Predictions of a model fitted to DFT for real and hypothetical materials

ML-HSE06 hybrid DFT gives BaMg2(PO4)2 (Pm-3m) a predicted band-gap energy of 6.4 eV.
ML-HSE06 hybrid DFT gives HgC12Ga6H8F2 (P-1) a predicted band-gap energy of 2.0 eV.
ML-HSE06 hybrid DFT gives Sc3(BO3)(CO3)(OH) (Cm) a predicted band-gap energy of 4.5 eV.
ML-HSE06 hybrid DFT gives NASICON-type RbZr2(AsO4)3 a predicted band-gap energy of 6.4 eV.
ML-HSE06+D3 gives BeTe4SO10F4 (Pm) a predicted band-gap energy of 5.1 eV.
ML-GW (G₀W₀@r2SCAN) gives C14H10O6S (P2_1/m) a predicted band-gap energy of 4.9 eV.
ML-HSE06 hybrid DFT gives C2H3Rh (P6_3/m) a predicted band-gap energy of 2.1 eV.
ML-HSE06 hybrid DFT predicts that AsSb7 (R3) has a predicted band-gap energy of 0.0 eV.